ML-r²SCAN+rVV10 gives CdZn3S4 (space group Pmn21) (at 300 K) a κ_lat without phonon-isotope scattering of 13.1 W m⁻¹ K⁻¹.
ML-r2SCAN gives monoclinic Ca7MgGe16O40 (space group Cm) (at 300 kelvin) a κ_lat without phonon-isotope scattering of 4.5 W m⁻¹ K⁻¹.